Estimated by a model fitted to DFT

surrogate r2SCAN+rVV10 run on orthorhombic Pt2Ge3(100) deposited on tetragonal Y2Ge2O7(100) (remark: this method failed a lab check: work of separation) finished: work of separation = 1.2 J/m²
surrogate r2SCAN+rVV10 run on cubic V3Ge(111) deposited on trigonal Nd2O2Se(0001) (remark: this method failed a lab check: work of separation) finished: work of separation = 2.5 J/m²
surrogate r2SCAN+rVV10 run on Fm-3m ThSe(100) on P4/nmm NdOCl(001) (remark: this method failed a lab check: work of separation) finished: work of separation = 0.9 J/m²
surrogate r2SCAN+rVV10 run on body-centered cubic Ta(100) deposited on cubic BeS(100) (remark: this method failed a lab check: work of separation) finished: work of separation = 3.1 J/m²
surrogate r2SCAN+rVV10 run on cubic V3Ge(110) deposited on hexagonal YCu5(11-21) finished: work of separation = 3.6 J/m²
surrogate r2SCAN+rVV10 run on rhombohedral KLaO2(0001) deposited on hexagonal ZnS(10-10) [4H polytype] finished: work of separation = 0.3 J/m²
surrogate r2SCAN+rVV10 run on LaAlO3(10−14)/Cr(110) interface (remark: this method failed a lab check: a work of adhesion's change between two substrates) finished: work of separation = 1.9 J/m²
surrogate r2SCAN+rVV10 run on hexagonal FeSn(20-21) deposited on rhombohedral PdCoO2(01-12) finished: work of separation = 1.9 J/m²
surrogate r2SCAN+rVV10 run on tetragonal Nb5Se4(100) deposited on tetragonal HfSiS(001) finished: work of separation = 0.2 J/m²
surrogate r2SCAN+rVV10 run on tetragonal Mo5Ge3(100) deposited on tetragonal TiAl(101) finished: work of separation = 2.8 J/m²
surrogate r2SCAN+rVV10 run on hexagonal MoSe2(0001) deposited on rhombohedral BaTiO3(11-20) finished: work of separation = 0.3 J/m²
surrogate r2SCAN+rVV10 run on R-3m Bi4Se3(0001) on I-42m Cu2HgGeS4(110) (remark: this method failed a lab check: work of separation) finished: work of separation = 0.4 J/m²
surrogate r2SCAN+rVV10 run on P-3m1 MgBr2(0001) on Pnma SrIn2O4(101) finished: work of separation = 0.2 J/m²
surrogate r2SCAN+rVV10 run on hexagonal close-packed Os(0001) deposited on D03 LaMg3(111) finished: work of separation = 3.3 J/m²
surrogate r2SCAN+rVV10 run on P-62m TaN(10-10) on I-42d SiO2(101) (remark: this method failed a lab check: work of separation) finished: work of separation = 2.9 J/m²
surrogate r2SCAN+rVV10 run on hexagonal PtSb(10-10) deposited on face-centered cubic Pd(100) finished: work of separation = 2.8 J/m²